CaH2 in P63/mmc
functional: ML-r2SCAN shifted to the HSE06 gap
ideal solar cell efficiency for a 0.5 μm thick absorber with direct absorption only: 0.9 %

YbPt₂Si₂ in P6̄m2
functional: ML-r2SCAN
Poisson's ratio: 0.379

AlCoB2 in Pmn21
functional: ML-r2SCAN
elastic constant C66: 160.6 GPa

KBi₅Nb₄O₁₈ in Cm
functional: ML-r2SCAN+rVV10
energy spacing of the two uppermost valence bands: 0.051 eV